Estimated by a model fitted to DFT

compound, space group, case, method, remark, result
hexagonal La2O3, -, Al–C defect pair (AlLa–CLa), ML-estimated HSE06 hybrid DFT, -, "binding energy of the complex ((Al_La–C_La)′′′′′ from Al_La^× + C_La′′′′′, positive = bound) 0.48 eV"
4H-CSi, "P63mc, No. 186", Be–O defect pair (BeC–OC), surrogate HSE06 hybrid DFT, -, "binding energy of the complex ((Be_C–O_C)^•• from Be_C^× + O_C^••, positive = bound) 0.83 eV"
zincblende AlAs, "F-43m, No. 216", "S diffusing interstitially, charge state +2", ML-estimated r2SCAN meta-GGA, -, migration barrier 1.37 eV
α-quartz GeO2, -, C–Ca defect pair (CGe–CaGe), ML-HSE06 hybrid DFT, shallow levels aren't counted, (+/2+) thermodynamic transition level above the valence band edge 0.63 eV